Machine-learning estimates, not calculations

{"formula": "Ti3Al(20-21) on top of Pt2B(0001)", "xc": "ML-r2SCAN+rVV10", "work of separation [J m-2]": 5}
{"formula": "In(110) on top of RbTmO2(10-11)", "xc": "ML-r2SCAN+rVV10", "remark": "this method failed a lab check: work of separation", "work of separation [J m-2]": 0.4}
{"formula": "interface between Ru(0001) and corundum-structured Al2O3(01−12)", "xc": "ML-r2SCAN+rVV10", "remark": "this method failed a lab check: a work of adhesion's change between two substrates", "work of separation [J m-2]": 1.7}
{"formula": "HfSi(001) on top of Bi4O7(010)", "xc": "ML-r2SCAN+rVV10", "remark": "this method failed a lab check: work of separation", "work of separation [J m-2]": 3.5}
{"formula": "Yb(100) on top of t-ZrO2(100)", "xc": "ML-r2SCAN+rVV10", "remark": "this method failed a lab check: work of separation", "work of separation [J m-2]": 1.3}
{"formula": "I4/mcm Hf2Ge(211) on I4/mmm K2MgH4(001)", "xc": "ML-r2SCAN+rVV10", "remark": "this method failed a lab check: work of separation", "work of separation [J m-2]": 0.7}
{"formula": "Nb3Te4(10-10) on top of ZnSe(100)", "xc": "ML-r2SCAN+rVV10", "remark": "this method failed a lab check: work of separation", "work of separation [J m-2]": 0.8}
{"formula": "Ga(111) on top of CaCN2(01-12)", "xc": "ML-r2SCAN+rVV10", "remark": "this method failed a lab check: work of separation", "work of separation [J m-2]": 0.6}